| Compound | Space group | Theory | Fröhlich α (holes) |
|---|---|---|---|
| AlInTeSe2 | P2 | ML-r²SCAN+rVV10 and r²SCAN | 1.1 |